| formula | symmetry | method | Young's modulus [GPa] |
|---|---|---|---|
| HfTi₂W | Cc, No. 9 | ML-DFT (r2SCAN) | 125 |